Machine-learning estimates, not calculations

Calculations on Ni$_{3}$B(010) [Pnma] covered by Rh$_{2}$P(111) [Fm$\bar{3}$m] with estimated r2SCAN+rVV10 yield a work of interfacial separation of 3.8 J/m2.

Calculations on I4/mmm Y2BiO2(103) on P4/mmm MnIr(112) with estimated r2SCAN+rVV10 yield a work of interfacial separation of 2 J/m2.